These calculated values have been blurred a little, so none is exact.

Result for a Cu(111) contact to 1L-BiOCl, approximate r²SCAN+rVV10 level, unrelaxed W_sep: about 0.20 J/m2.
Next is the Ge/Si(001) heterojunction with Cl incorporated interstitially at the interface (0.84×10¹⁴ atoms/cm²) (remark: another sort of site lies lower), where approximate r2SCAN puts the E_seg (from bulk Ge) at -0.15 eV.
For the Mo(O) alloy at 900 K, we find the approximate r2SCAN ΔE_seg (deepest site) to be about -3.20 eV.
Modelling Hf replacing Y paired with Al replacing Y in C-type Y2O3 with approximate HSE06, one finds that the E_bind (Al_Y^0 + Hf_Y^0 -> (Al_Y–Hf_Y)^0, isolated defects minus complex) is about 0.35 eV.
Note on a vacancy on the In sublattice paired with N replacing O in monoclinic InGaZnO4 (P2/m, long-range-ordered alloy): metastable E(0/−1) - E_VBM with approximate r2SCAN is 1.7 eV.
When Sn substituting for Al or Ga at the Al0.5Ga0.5As/GaAs(001) interface (1.56×10¹⁴ atoms/cm²) is treated with approximate HSE06, the E(solute at interface) − E(solute in bulk GaAs) is about -0.09 eV.
With approximate HSE06, the metastable E_CBM - E(+2/+1) for Zr replacing La paired with Ge replacing La in A-type La2O3 is about 1.32 eV.
Approximate HSE06 | Li replacing Ga paired with C replacing O in monoclinic Ga2O3 (remark: C_O–Li_Ga(+4) has rearranged away from the named sites) | metastable E_CBM - E(+4/+3) | 0.72 eV
The approximate HSE06 result for the E_bind (neutral defects, isolated defects minus complex) of Li replacing Zn paired with Cu replacing Zn in B4 ZnO (remark: a level of Li_Zn(0) may be missing; Li_Zn probably holds its hole too weakly here) is 0.5 eV.
The approximate PBE0 value of the E(−2/−3) - E_VBM for O replacing N paired with C replacing Si in β-Si3N4 (remark: some electrons of C_Si–O_N(-3) may be the host's own) is about 5.10 eV.
We report the approximate r²SCAN+rVV10 with HSE06 band edges conduction band discontinuity ΔE_c (positive if higher in Mo0.5W0.5Se2) for Mo0.5W0.5Se2 on WSe2 as about -0.20 eV.
In the case of monolayer ZrS3 on Pt(110) (remark: the sheet didn't stay whole; this method failed a lab check: a barrier's change between two contacts, against spectra), the hole injection barrier from approximate r²SCAN+rVV10 with HSE06 band edges is about 1.1 eV.
